Output of a DFT surrogate (not calculations).

When a stack of two CrCu$_{2}$Se$_{4}$ monolayers is calculated with ML-r²SCAN+rVV10 (remark: this method failed a lab check), the work of adhesion (W$_{ad}$) is 0.35 J m⁻².